Machine-learning estimates for real and hypothetical materials:

ML-DFT (r2SCAN) run on Cu5ScO4 (Pmma), (304) surface finished: surface energy γ = 0.8 J m-2